Estimated by a model fitted to DFT

Q: What does ML-HSE06 give for substitutional N on the O site paired with the Hf_Ti substitutional defect at nearest-neighbour distance in rutile TiO2 (P42/mnm) (remark: shallow levels aren't counted)?
A: The transition level above valence band (+7/+5) is 0.68 eV.

Task: estimate the estimated HSE06 result for the La_Zr-Be_i pair in monoclinic ZrO2 (P21/c).
Answer: charge-conserving binding energy for La_Zr(0) + Be_i(+2) → La_Zr–Be_i(+2) 0.26 eV

Q: What does ML-predicted HSE06 give for a Be atom occupying an In site next to Mg at an In site in c-In2O3?
A: The complex binding energy with E_F at the conduction band's bottom is -0.33 eV.

Task: estimate the ML-predicted HSE06 result for the Ga_i-N_i pair in hexagonal GaN.
Answer: binding energy associated with Ga_i(+1) + N_i(-1) → Ga_i–N_i(0) 2.43 eV

Q: What does surrogate HSE06 give for Ca on Zr's site next to In on Zr's site in Hf0.5Zr0.5O2 in hafnia's polar orthorhombic form, with Hf and Zr in alternate (001) planes (remark: shallow levels aren't counted)?
A: The energy of the -1/-3 transition above the valence band top is 1.49 eV.

Task: estimate the estimated HSE06 result for a nearest-neighbor pair of a V_C vacancy and substitutional fluorine on the carbon sublattice in diamond (C).
Answer: binding energy of the -2 complex 3.97 eV

Q: What does ML-predicted HSE06 give for a complex of P occupying one Al site and C substituting for Al at nearest-neighbour separation in θ-Al2O3 (C2/m)?
A: The energy gain upon C_Al(-1) + P_Al(0) → C_Al–P_Al(-1) is 1.69 eV.

Task: estimate the estimated HSE06 result for a complex of a vanadium interstitial defect and Ti on the Al site in wurtzite aluminum nitride.
Answer: binding energy (positive if they attract) (between neutral defects) 1.28 eV

Task: estimate the surrogate r2SCAN result for the -5 state of the Na_Ga-V_Ga pair in GaP (F-43m) (zinc-blende).
Answer: migration barrier 2.15 eV

Task: estimate the surrogate HSE06 result for the Se_O-Te_O complex in zincite (ZnO).
Answer: binding energy (attraction positive) for Se_O(0) + Te_O(0) → Se_O–Te_O(0) 0.07 eV

Task: estimate the ML-estimated HSE06 result for a single W vacancy in the first coordination shell of Co at an interstitial site in 2H-WS2 (P63/mmc) (remark: shallow levels aren't counted).
Answer: E_C − ε(-2/-3) 0.02 eV

Q: What does surrogate HSE06 give for W in place of one Ga atom next to an O atom at an interstitial site in monoclinic Ga2O3?
A: The binding energy (positive if they attract) (W_Ga(+1) + O_i(-2) → W_Ga–O_i(-1)) is 1.7 eV.

Task: estimate the ML-HSE06 result for substitutional Si on the Te sublattice paired with a Fe interstitial in ZnTe (F-43m).
Answer: binding energy (positive if they attract) (Si_Te(-2) + Fe_i(0) → Si_Te–Fe_i(-2)) 0.26 eV

Task: estimate the estimated HSE06 result for the first-neighbour pair formed by one Sn atom in place of a host C atom and As occupying one Si site in 4H-SiC (P63mc).
Answer: equilibrium binding energy at the valence band's top -0.52 eV

Task: estimate the ML-predicted HSE06 result for P on Ga's site next to interstitial N in zinc-blende GaAs (F-43m) (remark: shallow levels aren't counted).
Answer: ε(+1/-1) − E_V 1.17 eV

Task: estimate the ML-estimated r2SCAN result for mobile interstitial Pd [+2] in orthorhombic YF3.
Answer: migration barrier 1.68 eV